Estimates for ideal, clean interfaces

crystal & method & remark & ideal work of separation (W_sep) [J/m^2] \\
\hline
P-3m1 SiTe2(10-10) on Fm-3m Cs2TeCl6(110) & estimated r²SCAN+rVV10 & this method failed a lab check: work of separation & 0.15 \\